Within ML-r2SCAN, Fe as a dilute alloying solute in vanadium (V) in P6_3/mmc is found to have an enthalpy of dissolution of the solute from its elemental form of -0.02 eV.
Within ML-r2SCAN, Y2MgIr4Ga3 in P-4m2 is found to have a plasma frequency of 3.73 eV.